Machine-learning estimates, not calculations

[surrogate HSE06] monoclinic HfO2, extra Fe atom between lattice sites next to the La_Hf substitutional defect (remark: shallow levels aren't counted): +1/0 ionization level above the VBM = 2.61 eV
[ML-estimated HSE06] α-quartz SiO2, Ga_Si-Sn_Si complex (remark: shallow levels aren't counted): 0/-1 level, VBM-referenced = 1.58 eV